{"formula": "MgS0.875Te0.125/In0.0625Ga0.9375As heterojunction on Zn0.875Cd0.125Se(001)", "xc": "ML-HSE06 + spin-orbit coupling", "remark": "this method failed a lab check", "VBO (MgS0.875Te0.125 relative to In0.0625Ga0.9375As) [eV]": -1.60}
{"formula": "trigonal Hf6TeSe2N6", "sg": "P-3m1", "case": "Pt replacing Hf", "xc": "ML-r²SCAN with HSE06 band edges", "remark": "further charges may be stable", "(0/−1) level relative to the valence band maximum [eV]": 0.34}
{"formula": "Hg0.4375Zn0.5625Te/Cd0.625Mg0.375Te on CdSe0.5625Te0.4375(110)", "xc": "ML-HSE06 + spin-orbit coupling", "remark": "this method failed a lab check", "VBO (Hg0.4375Zn0.5625Te relative to Cd0.625Mg0.375Te) [eV]": 0.39}
{"formula": "R-3 La4Ti3O12(0001) with a P6_3/mmc CuScO2(10-10) overlayer", "xc": "ML-r²SCAN+rVV10 with HSE06 band edges", "VBO (CuScO2 relative to La4Ti3O12) [eV]": 1.87}
{"formula": "ZrTa2In4", "sg": "I4/mmm", "case": "(101) surface", "xc": "ML-r²SCAN", "electron work function [eV]": 4.44}
{"formula": "orthorhombic ZnCuC3Se2", "sg": "Cmme", "xc": "ML-r²SCAN", "average linear thermal expansion coefficient at room temperature [ppm/°C]": 10.2}
{"formula": "orthorhombic MnGeO4", "sg": "Pmn2_1", "xc": "ML-r²SCAN+U", "enthalpy of formation [eV per atom]": -1.89}
{"formula": "Tl3Ga2Ag3Rh2", "sg": "Fm-3", "xc": "ML-r²SCAN+rVV10", "predicted Eg [eV]": 0.00}
{"formula": "hexagonal KBaAu4", "sg": "P6/mmm", "case": "(11-20) surface plane", "xc": "ML-r²SCAN", "electron work function [eV]": 3.32}
{"formula": "MoSi2N4 monolayer/Al(100)", "xc": "ML-r²SCAN+rVV10", "unrelaxed W_sep [J/m2]": 0.30}
{"formula": "orthorhombic Nb6Mo5Co", "sg": "Immm", "case": "neutral Mo vacancy defect, Mo-rich regime", "xc": "ML-r²SCAN", "formation energy E_f [eV]": 3.06}
{"formula": "La3AcCu2O8", "sg": "P4mm", "xc": "ML-r²SCAN+U and HSE06", "low-frequency dielectric constant": 24.5}
{"formula": "orthorhombic Ca3AlGaGe3", "sg": "Cmcm", "xc": "ML-r²SCAN", "predicted Eg [eV]": 0.00}
{"formula": "Fm-3m Ca(111)/P6_3cm YInO3(10-10) interface", "xc": "ML-r²SCAN+rVV10", "remark": "this method failed a lab check", "separation work [J/m2]": 2.73}
{"formula": "amorphous Ga0.9Be0.1O1.05N0.26 on 4H-SiC", "xc": "ML-r²SCAN with hybrid band edges", "remark": "a learned potential made the glass; this method failed a lab check", "conduction band offset (Ga0.9Be0.1O1.05N0.26 relative to 4H-SiC) [eV]": -1.05}
{"formula": "NaSbO3/BaTiO3 heterojunction on NaSbO3(001)", "xc": "an ML model of a dielectric-dependent hybrid + spin-orbit coupling", "remark": "this method failed a lab check", "CBO (BaTiO3 relative to NaSbO3) [eV]": 0.68}